Surrogate-model predictions

crystal	symmetry	case	theory	pair binding energy ((Te_Si-vanadium_Si)⁰ from Te_Si⁺ + vanadium_Si⁻, isolated defects minus complex) [eV]
4H-silicon carbide	P6_3mc	defect pair of a vanadium dopant on a silicon site and a tellurium dopant on a silicon site	ML-HSE06	0.85